Neural-network predictions for real and hypothetical materials (not simulated directly).

Q: What does ML-DFT-r2SCAN give for zirconium cobalt phosphide (Zr$_6$CoP$_2$) (P$\bar{6}$2m)?
A: The avg. Im ε$_{inter}$ for λ from 800 to 2500 nm is 40.2.

Q: What does ML-DFT-r2SCAN give for the Sr-Ni-Nb-Sn compound Sr$_3$Ni$_2$NbSn$_3$ (Cmmm)?
A: The atomization energy per atom with SOC is 3.76 eV/atom.

Q: What does ML-DFT-r2SCAN give for Ti8AgZn3 (P4/mmm)?
A: The unscreened Drude plasma energy is 3.23 eV.

Q: What does ML-DFT-r2SCAN give for TiRh5 (Cmmm)?
A: The maximum plasma frequency is 5.53 eV.

Q: What does ML-r2SCAN+rVV10 give for Nb$_2$Te$_4$PtSe$_2$F$_3$ (C2/m)?
A: The zero-point vibrational energy is 32.3 meV atom⁻¹.

Task: estimate the ML-r2SCAN shifted to the HSE06 gap result for Sb$_3$BS$_6$ (Cmc2$_1$).
Answer: estimated onset–gap separation (E$_{onset}$ − E$_{gap}$) 0.167 eV

Q: What does ML-r2SCAN+rVV10 give for amorphous Sc$_{0.5}$N$_{0.26}$H$_{0.24}$ (ρ = 2.243 g/cm³) (remark: a learned potential made the glass; the potential biases the coordination)?
A: The average coordination number is 6.1.

Q: What does ML-DFT-r2SCAN give for the K-Li-Co-Ga compound KLiCo$_2$Ga$_5$ (I4/mcm)?
A: The ρλ along the worst axis is 62 ×10⁻¹⁶ Ω m².

Q: What does ML-r2SCAN shifted to the HSE06 gap give for lithium barium iron nitride (Li$_7$Ba$_2$FeN$_4$) (Imm2)?
A: The long-wavelength refractive index is 2.58.

Task: estimate the ML-DFT-r2SCAN result for the Rh-Nb-Au compound Rh$_5$Nb$_2$Au$_6$ (R$\bar{3}$m).
Answer: formation energy with SOC -0.23 eV/atom

Task: estimate the ML-r2SCAN+U shifted to the HSE06 gap result for Ra2HfVO6 (I4/mmm).
Answer: refractive-index anisotropy at 589 nm 0.111

Q: What does ML-r2SCAN+U give for neodymium copper aluminum oxide (Nd$_2$CuAlO$_6$) (P4/mmm) (remark: 4f moments left out)?
A: The maximum sphere-projected spin moment is 0.86 Bohr magnetons.